Please note that all values here are machine-learned estimates of the indicated method's results, not actual calculations or measurements. Some random noise has been added.

Next is the nearest-neighbour configuration of Bi occupying one Sb site and the Te_Sb substitutional defect in GaSb, where ML-HSE06 puts the binding energy (energy released when two neutral defects form a neutral pair) at 0.49 eV.
The ML-HSE06 data give the pairwise binding energy for SiGe, ordered as zinc blende (the real alloy is random) with substitutional P on the Ge site sitting right next to W on the Ge sublattice (remark: all defects neutral) as 1.1 eV.
The neutral-pair binding energy obtained with ML-HSE06 for the 1NN complex of Be on a host lattice site with an extra Pd atom between lattice sites in germanium is 1.4 eV.
According to ML-r2SCAN, the work of adhesion (energy per area to part the interface into relaxed surfaces, leaving the impurity where the energy is lower) for ZnO(10-10) (wurtzite structure) covered first with 12.9 atoms of F per square nanometre and then with Cr(110) (remark: not checked against measurements) equals about 0.5 J/m2.
For a system consisting of an extra Ni atom between lattice sites directly beside In on the Ge sublattice in SiGe, the ML-HSE06 pair stabilization energy (energy saved by combining two neutral defects into a neutral complex) is about 1.78 eV.
Next is an interstitial Cu atom at the interface that SiGe(110) forms with Na (bcc) (remark: an idealized interface), where ML-r2SCAN puts the energy of segregation (dopant at the optimal interface site minus dopant in the semiconductor) at -1.3 eV.
For SiGe, ordered as zinc blende (the real alloy is random) with W occupying one Ge site sitting right next to substitutional N on the Ge site, ML-HSE06 gives the neutral binding energy (referenced to the two isolated neutral defects, positive if pairing is favoured) as about 1.8 eV.
Based on ML-HSE06, the defect binding energy (pair and separate parts all uncharged, positive means bound) for Pd occupying one Ge site with Y at a site normally held by Ge as its nearest neighbour in GeO2 (P42/mnm) is estimated at 0.3 eV.
Within the ML-r2SCAN approximation, the relaxed separation work for the CuZn(110)/K2NiF4-type Sr2TiO4(001) junction incorporating 2/3 ML of O (remark: not checked against measurements) takes the value about 0.5 J/m².
When one Ta atom in an interstitial position adjacent to the Te_N substitutional defect in β-Si3N4 is treated with ML-HSE06, the neutral-pair binding energy is -1.0 eV.
Q: What is the ML-r2SCAN solute segregation energy (energy with the dopant at its preferred interface site less that with it in the semiconductor) for the CoSi/Si(110) interface with one Pd atom in an interstitial position (remark: an idealized interface)? A: -2.3 eV.
The table lists the ML-r2SCAN+rVV10 interfacial work of separation for the Au(001)/PtCoO2(01-12) (delafossite structure) interface with 12.7 atoms of Cr per square nanometre (remark: this method has passed no lab check, and failed one on pairs that react) as 3.22 J/m².
